compound  functional  remark  work of separation [J/m2]
bilayer CaHF  ML-r2SCAN+rVV10  this method failed a lab check  0.430
bilayer TaCoTe2  ML-r2SCAN+rVV10  this method failed a lab check  0.372
double-layer VInTe₃  ML-r2SCAN+rVV10  this method failed a lab check  0.288
double-layer TaRhTe₄  ML-r2SCAN+rVV10  this method failed a lab check  0.356